Compound	Space group	Method	Interband part of Im ε(ω) at a photon energy of 2 eV
TiZr2Ba	P4/mmm	ML-r²SCAN	19.7